Estimated by a model fitted to DFT

Be(0001) deposited on In2O3(110) (bixbyite structure) / ML-estimated r2SCAN+rVV10 (remark: this method failed a lab check: a work of adhesion's change between two substrates) / W_sep 2.56 J/m²
P2_1/m Ir4Si5(001)/P-3m1 Ti2O(01-11) interface / ML-estimated r2SCAN+rVV10 / W_sep 3.48 J/m²
Fm-3m Ni(100)/I4/mcm Cr5B3(001) interface / ML-estimated r2SCAN+rVV10 / W_sep 6.04 J/m²
I4/mmm NbPd3(001)/Pm-3m LiTl(100) interface / ML-estimated r2SCAN+rVV10 / W_sep 2.19 J/m²